Machine-learning estimates, not calculations

| Formula | Method | Work of separation [J/m²] |
|---|---|---|
| orthorhombic Zr3AlN(010) on a tetragonal FePd(101) substrate | surrogate r2SCAN+rVV10 | 4.11 |